Properties predicted by machine learning for materials that may not exist (not calculations):

According to ML-r2SCAN+rVV10, the Ag(111)–ML PtSe2 interface has a W_ad (unrelaxed) of 0.90 J m⁻².
According to ML-r2SCAN+rVV10, the Mg(0001)–ML h-BN interface has a W_ad (unrelaxed) of 0.19 J m⁻².
According to ML-r2SCAN+rVV10, the Al(111)–ML GaS interface has a W_ad (unrelaxed) of 0.30 J m⁻².
According to ML-r2SCAN+rVV10, the NiSi2(111)–ML PtSe2 interface has a W_ad (unrelaxed) of 0.72 J m⁻².
According to ML-r2SCAN+rVV10, the Sc(10-10)–ML α-In2Se3 (octahedral In down) interface has a W_ad (unrelaxed) of 6.60 J m⁻².
At the ML-r2SCAN+rVV10 level, the Ta(100)–ML ZrNCl interface shows a W_ad (unrelaxed) of 1.16 J m⁻².
According to ML-r2SCAN+rVV10, monolayer SnO on RuO2(110) has a W_ad (unrelaxed) of 1.58 J m⁻².
According to ML-r2SCAN+rVV10, the Au(110)–ML SnO interface has a W_ad (unrelaxed) of 1.25 J m⁻².
According to ML-r2SCAN+rVV10, monolayer ZrS3 on ZrN(100) has a W_ad (unrelaxed) of 2.98 J m⁻².
According to ML-r2SCAN+rVV10, the TaC(100)–ML GaSe interface has a W_ad (unrelaxed) of 0.61 J m⁻².
At the ML-r2SCAN+rVV10 level, the HfN(100)–ML BiOBr interface shows a W_ad (unrelaxed) of 0.97 J m⁻².
According to ML-r2SCAN+rVV10, the Sn(101)–ML α-In2Se3 (tetrahedral In down) interface has a W_ad (unrelaxed) of 0.28 J m⁻².
According to ML-r2SCAN+rVV10, the Sb(0001)–ML SnSe interface has a W_ad (unrelaxed) of 0.37 J m⁻².
According to ML-r2SCAN+rVV10, the W(100)–ML arsenene interface has a W_ad (unrelaxed) of 5.23 J m⁻².
According to ML-r2SCAN+rVV10, monolayer h-BN on HfTe2 has a W_ad (unrelaxed) of 0.25 J m⁻².
According to ML-r2SCAN+rVV10, the NbN(100)–ML PbI2 interface has a W_ad (unrelaxed) of 1.02 J m⁻².
According to ML-r2SCAN+rVV10, the AuAl2(111)–ML SnO interface has a W_ad (unrelaxed) of 0.81 J m⁻².
At the ML-r2SCAN+rVV10 level, the NiAl(110)–ML arsenene interface shows a W_ad (unrelaxed) of 1.11 J m⁻².
At the ML-r2SCAN+rVV10 level, monolayer WSe2 on ZrSiTe shows a W_ad (unrelaxed) of 0.28 J m⁻².
At the ML-r2SCAN+rVV10 level, the Cd(10-10)–ML arsenene interface shows a W_ad (unrelaxed) of 0.39 J m⁻².
According to ML-r2SCAN+rVV10, monolayer Bi2Te3 on Zn(0001) has a W_ad (unrelaxed) of 0.45 J m⁻².
According to ML-r2SCAN+rVV10, the Mo(100)–ML MoSe2 interface has a W_ad (unrelaxed) of 2.01 J m⁻².
According to ML-r2SCAN+rVV10, the Ca2N–ML phosphorene interface has a W_ad (unrelaxed) of 1.83 J m⁻².
At the ML-r2SCAN+rVV10 level, the VTe2–ML HfSe2 interface shows a W_ad (unrelaxed) of 0.27 J m⁻².